Surrogate-model predictions

{"compound": "baddeleyite (ZrO2)", "system": "C at a Zr site next to a N_O substitution", "method": "surrogate HSE06", "reaction energy gain for C_Zr(0) + N_O(+3) → C_Zr–N_O(+3) [eV]": 3.52}